amorphous Si52Al36Ca12 oxide
functional: ML-r²SCAN with HSE06's shift
remark: a learned potential made the glass; this method failed a lab check
predicted Tauc band gap: 6.57 eV